Machine-learning estimates, not calculations

Sr(111) bonded to BN(110) (zinc blende type) by ML-r²SCAN+rVV10 (remark: this method failed its lab check) → separation work 1.39 J m⁻²
NbSe2(0001) (P63/mmc) on top of La2O3(01-11) (P-3m1) by ML-r²SCAN+rVV10 (remark: this method failed a lab check: work of separation) → ideal work of separation (W_sep) 0.61 J m⁻²
CuZn(110) on GaPO4(01−12) (berlinite structure) by ML-r²SCAN+rVV10 (remark: this method failed a lab check: a work of adhesion's change between two substrates) → separation work 0.81 J m⁻²
Dy(10-10) (P63/mmc) on top of BaMoO3(100) (Pm-3m) by ML-r²SCAN+rVV10 → ideal work of separation (W_sep) 3.13 J m⁻²
R-3m PdCoO2(0001) on P-3m1 HfS2(0001) by ML-r²SCAN+rVV10 (remark: this method failed a lab check: work of separation) → ideal work of separation (W_sep) 2.18 J m⁻²
Hf5Ge3(10-10) (P63/mcm) on top of ZrRu(110) (Pm-3m) by ML-r²SCAN+rVV10 → ideal work of separation (W_sep) 4.27 J m⁻²
Pd2Ge(10-10) (P-62m) on top of Nb2Se(001) (C2/m) by ML-r²SCAN+rVV10 → ideal work of separation (W_sep) 1.74 J m⁻²
Sr2NI(10-14) (R-3m) on top of RbYS2(10-14) (R-3m) by ML-r²SCAN+rVV10 → ideal work of separation (W_sep) 1.02 J m⁻²